Estimated by a model fitted to DFT

formula & functional & remark & separation work [J m⁻²] \\
\hline
Pb (100) with a PtTe (0001) overlayer & estimated r²SCAN+rVV10 & - & 0.76 \\
Ti$_{2}$N (110) with a Pt$_{2}$Ge$_{3}$ (100) overlayer & estimated r²SCAN+rVV10 & - & 4.86 \\
WS$_{2}$ (0001) with a Co$_{2}$FeAl (100) overlayer & estimated r²SCAN+rVV10 & this method failed a lab check: work of separation & 1.75 \\
InAs (111)A with a FeNi$_{3}$ (111) overlayer & estimated r²SCAN+rVV10 & this method failed a lab check: work of separation & 2.33 \\
CuGaSe$_{2}$ (110) with a Hf$_{5}$Si$_{3}$ (10-10) overlayer & estimated r²SCAN+rVV10 & this method failed a lab check: work of separation & 2.59 \\
Ac (111) with an InBi (001) overlayer & estimated r²SCAN+rVV10 & - & 1.52 \\
Fm-3m NaH(100) on I-42d AgAlSe2(110) & estimated r²SCAN+rVV10 & - & 0.48 \\
V (111) with an YGe (001) overlayer & estimated r²SCAN+rVV10 & - & 2.93 \\